| Formula | Functional | Remark | DC dielectric constant |
|---|---|---|---|
| melt-quenched amorphous Ge₀.₃₅As₀.₃₄Te₀.₃₁ | ML-r²SCAN | a learned potential made the glass | 24 |